At the ML-r2SCAN+D3 level, Ge–Si–Se–S glass (15 at.% Ge, 15 at.% Si, 10 at.% Se and 60 at.% S) (remark: a learned potential made the glass) shows a predicted gap without tail states of 2.5 eV.
At the ML-r2SCAN+rVV10 with HSE06 band edges level, orthorhombic SrCaGe (001) on tetragonal cesium azide (101) shows a valence offset (film less substrate) of 4.3 eV.
According to ML-HSE06 with spin–orbit coupling, the indium arsenide/Al0.4375In0.5625Sb heterojunction grown on In0.625Al0.375As(001) (remark: this method failed a lab check) has a hole barrier from the first layer into the second of -0.7 eV.
According to ML-r²SCAN, MgHf4Ru5 in P4/mmm has an energy of formation of -0.7 eV per atom.
At the ML-r²SCAN level, CaFe2TaO8 in Cmmm shows a predicted band gap of 0.0 eV.
At the ML-r²SCAN level, La2MgAu4Ga3 in P-4m2 shows a plasma frequency of 4.3 eV.
According to ML-r²SCAN, (B,Te)Ox-inserted amorphous SiO2/HfO2 (inserted cations: 50% B, 50% Te) (remark: a learned potential made the glass; this method failed a lab check; the HfO2 is largely crystalline) has a threshold shift of -0.74 V.
At the ML-r2SCAN with HSE06 band edges level, praseodymium incorporated on the lithium sublattice in Li8N2Te in I4_1md (growth conditions most conducive to defect formation) (remark: further charges may be stable) shows a formation energy with Fermi level in mid gap of 2.4 eV.
According to ML-r²SCAN, a dilute solid solution of manganese in W in Pm-3n has a heat of solution from its element of 0.5 eV.
At the ML model of an optimally tuned hybrid with spin-orbit coupling level, SrGe(BO3)2 in R-3 shows a predicted band gap of 8.1 eV.
According to ML-r2SCAN+rVV10 with HSE06 band edges, indium incorporated on the cadmium sublattice in ordered CdTe0.75S0.25 in Pmn2_1 (remark: further charges may be stable) has a transition level above valence band (+1/0) of 1.6 eV.
At the ML-r2SCAN+rVV10 with HSE06 band edges level, ruthenium aluminide (110) on top of lanthanum oxyorthosilicate (−101) shows an electron barrier of 2.7 eV.
According to ML-r2SCAN+U, the (20-1) SrZrTlSbO7 surface in Cm has an ionization potential of 6.3 eV.
At the ML-r2SCAN+rVV10 with HSE06 band edges level, interstitial Hg in MgHgSe2 in P-4m2 (remark: further charges may be stable) shows a transition level above valence band (+1/0) of 1.5 eV.
At the ML-r²SCAN level, Ga5P6 in Cmmm shows a mean linear thermal expansion at 300 K of 7 ppm/K.
At the ML-HSE level, Gd(C2O4)Br·3H2O in P2_1/c shows a predicted band gap of 4.5 eV.